Surrogate-model predictions

Calculations on Al<sub>3</sub>Sc(111) on NaTaO<sub>3</sub>(120) (orthorhombic perovskite type) with ML-predicted r2SCAN+rVV10 (remark: this method failed a lab check: a work of adhesion's change between two substrates) yield a W<sub>sep</sub> of 1.1 J m⁻².

With ML-predicted r2SCAN+rVV10, we obtain for Fm-3m YB12(100) on Fm-3m NaCl(100) (remark: this method failed a lab check: work of separation) a W<sub>sep</sub> of 0.44 J m⁻².

Calculations on AlB2-type ThNi<sub>2</sub>(10-10) on top of cubic BaTe(100) with ML-predicted r2SCAN+rVV10 (remark: this method failed a lab check: work of separation) yield a W<sub>sep</sub> of 1.22 J m⁻².

With ML-predicted r2SCAN+rVV10, we obtain for tetragonal Ti<sub>2</sub>N(110) on top of cubic NiMnSb(111) a W<sub>sep</sub> of 3.6 J m⁻².

With ML-predicted r2SCAN+rVV10, we obtain for γ-Ni(111) on top of δ-TaNi<sub>3</sub>(001) a W<sub>sep</sub> of 4.75 J m⁻².

Calculations on CaF2-type NiSi<sub>2</sub>(110) on top of face-centered cubic Pd(100) with ML-predicted r2SCAN+rVV10 yield a W<sub>sep</sub> of 4.11 J m⁻².

With ML-predicted r2SCAN+rVV10, we obtain for cubic CsAu(110) on top of orthorhombic Zn<sub>2</sub>SnO<sub>4</sub>(010) [spinel (110)] a W<sub>sep</sub> of 1.15 J m⁻².

With ML-predicted r2SCAN+rVV10, we obtain for CuPd(110) on TiSi<sub>2</sub>(010) (C54 structure) (remark: this method has passed no lab check, and failed one on pairs that react) a W<sub>sep</sub> of 3.65 J m⁻².

With ML-predicted r2SCAN+rVV10, we obtain for tetragonal CuAu(101) on top of TaN(11-20) (P-62m) a W<sub>sep</sub> of 1.93 J m⁻².

Calculations on Fm-3m PtIn2(111) on P6322 BaAl2O4(0001) with ML-predicted r2SCAN+rVV10 (remark: this method failed a lab check: work of separation) yield a W<sub>sep</sub> of 1.08 J m⁻².

Calculations on trigonal TiTe<sub>2</sub>(0001) on top of antifluorite Ir<sub>2</sub>P(110) with ML-predicted r2SCAN+rVV10 yield a W<sub>sep</sub> of 1.13 J m⁻².

Calculations on tetragonal TaMoN(001) on top of tetragonal Zr<sub>9</sub>S<sub>2</sub>(001) with ML-predicted r2SCAN+rVV10 yield a W<sub>sep</sub> of 2.96 J m⁻².

Calculations on hexagonal BaAg<sub>5</sub>(0001) on top of cubic RuAl(100) with ML-predicted r2SCAN+rVV10 yield a W<sub>sep</sub> of 2.95 J m⁻².

With ML-predicted r2SCAN+rVV10, we obtain for Cmc21 Mg2PN3(100) on R-3c Al2O3(0001) a W<sub>sep</sub> of 1.94 J m⁻².

Calculations on monoclinic Nb<sub>2</sub>Se(001) on top of B2 SmRh(100) with ML-predicted r2SCAN+rVV10 yield a W<sub>sep</sub> of 2.46 J m⁻².

With ML-predicted r2SCAN+rVV10, we obtain for hexagonal Hf<sub>5</sub>Al<sub>3</sub>N(0001) on top of rhombohedral NaYS<sub>2</sub>(0001) (remark: this method failed a lab check: work of separation) a W<sub>sep</sub> of 1.44 J m⁻².